Calculated results with some random noise added

wurtzite ZnO (space group P63mc), one N atom in place of a host O atom directly beside Li substituting for Zn by approximate HSE06 (remark: at or just beyond a band edge in HSE06) => ε(-1/-2) measured down from the conduction band edge -0.45 eV
wurtzite GaN, complex of a Mg_Ga substitution and substitutional phosphorus on the nitrogen sublattice by approximate HSE06 (remark: Mg_Ga–P_N can rearrange into a lower defect) => binding energy for Mg_Ga(-1) + P_N(0) → Mg_Ga–P_N(-1) -0.86 eV
periclase (MgO), nearest-neighbour configuration of an extra H atom between lattice sites and a single B atom replacing Mg by approximate HSE06 => binding energy, neutral complex from neutral partners 5.78 eV
quartz-type GeO2, N occupying one O site adjacent to Si on the Ge sublattice by approximate HSE06 (remark: the host may rearrange around N_O–Si_Ge(+2); the host may rearrange around N_O(+2)) => energy gain upon N_O(+2) + Si_Ge(0) → N_O–Si_Ge(+2) -0.61 eV
zinc-blende InP, nearest-neighbour pair of a single H interstitial and N at a site normally held by P by approximate HSE06 => fixed-charge binding energy (q = 0) 1.52 eV
h-BN (space group P63/mmc), B substituting for N next to N substituting for B by approximate HSE06 => binding energy associated with B_N(0) + N_B(+1) → B_N–N_B(+1) 5.32 eV
monoclinic ZrO2, nearest-neighbor pair of a Ge atom occupying a Zr site and substitutional Ca on the Zr sublattice by approximate HSE06 (remark: the host may rearrange around Ca_Zr–Ge_Zr(0)) => 0/-2 thermodynamic level (from VBM) 1.9 eV
TiO2 (space group P42/mnm), Ga migration by the vacancy mechanism, rutile, on Ti's site, paired with a vacancy of Ti, charge -5 by approximate r2SCAN (remark: The guest and the vacancy have formal charges of one sign, so they may repel, and be kept together only by the definition) => rate-limiting migration barrier (within the (0 0 1) plane) 1.76 eV
Hf0.5Zr0.5O2 in hafnia's polar orthorhombic form, with Hf and Zr in alternate (001) planes, Mg_Hf-Si_Hf pair by approximate HSE06 => binding energy of the complex formed via Mg_Hf(-2) + Si_Hf(0) → Mg_Hf–Si_Hf(-2) 0.82 eV
hexagonal La2O3, N on O's site next to Si on La's site by approximate HSE06 => binding energy (positive if they attract) (between neutral defects) 2.78 eV
CdTe (space group F-43m), In interstitial in the +3 charge state, zinc-blende by approximate HSE06 (remark: In r2SCAN a form with the displaced host atom further from the guest, or the host further rearranged, lies up to 0.6 eV below the lowest compact form) => migration barrier (in all three dimensions) 0.63 eV
zinc-blende AlAs, mobile interstitial He in charge state 0 by approximate HSE06 => migration barrier (in all three dimensions) 0.7 eV